{"compound": "R-3m RbHoS2 (0001) with a Fm-3m MgO (100) overlayer", "method": "ML-r2SCAN+rVV10", "remark": "this method failed a lab check", "interfacial work of separation [J m⁻²]": 0.13}
{"compound": "GdTiBe2Os", "space_group": "Fd-3m", "method": "ML-PBEsol", "electron-phonon resistivity at 300 K [uOhm cm]": 59}
{"compound": "CaCeMnTaO6", "space_group": "P21", "method": "ML-r2SCAN+U", "formation energy from the elements [eV per atom]": -3.25}
{"compound": "Mg3Fe2Ni3P4", "space_group": "I4mm", "system": "neutral Ni vacancy, Ni-rich", "method": "ML-r2SCAN+rVV10", "formation energy [eV]": 0.73}
{"compound": "Ba2AsS3 (01-12)", "space_group": "P-3m1", "method": "ML-r2SCAN+rVV10", "ionisation energy [eV]": 3.92}
{"compound": "Cs3Ti2I9", "space_group": "P6_3/mmc", "method": "ML-r2SCAN+U+rVV10 and HSE06", "static ε_r": 7.4}
{"compound": "PtGe2/GaN (000-1)", "method": "ML-r2SCAN with HSE06 band edges", "remark": "this method failed a lab check", "Φ_Bn [eV]": 1.19}
{"compound": "amorphous B81H19 at 1.469 g/cm³", "method": "ML-r2SCAN+rVV10", "remark": "a learned potential made the glass", "energy of formation [eV per atom]": 0.19}